Machine-learning estimates for real and hypothetical materials (not simulated directly):

formula, space group, system, theory, result
AgGaAl4S8, P-42m, "(212) surface, from the bulk band edges", ML-r2SCAN+rVV10, ionization potential 6.1 eV
RaY3Ge5Ru2, Cmcm, -, ML-DFT (r2SCAN), shear elastic modulus 48 GPa
YSi on diamond(001), -, -, ML-DFT (r2SCAN), interface energy E_int 3.7 J m-2
amorphous 37.1Al2O3–57.1SiO2–5.7Sc2O3 (mol%), -, -, an ML model of a learned potential, density 2.6 g/cc